a monoclinic Ni3Sn4(100)/cubic Si(111) stack, fit 2 was studied in ML-r2SCAN+rVV10 with HSE06 band edges (remark: this method failed a lab check), where its barrier height ΦBn equals 0.59 eV. a fcc Ag(110)/rhombohedral KErTe2(10-11) stack was studied in ML-r2SCAN+rVV10 with HSE06 band edges (remark: this method failed a lab check; 4f levels left out), where its barrier height ΦBn equals 0.55 eV. Within ML-r2SCAN+rVV10 with HSE06 band edges, a hexagonal Pd2Si(0001)/cubic Ho2O3(100) stack (remark: this method failed a lab check; 4f levels left out) is found to have a barrier height ΦBn of 2.32 eV. Within ML-r2SCAN+rVV10 with HSE06 band edges, I4/mmm NbPd3(112) on R-3m CdCN2(01-12) (remark: this method failed a lab check) is found to have a barrier height ΦBn of 1.74 eV.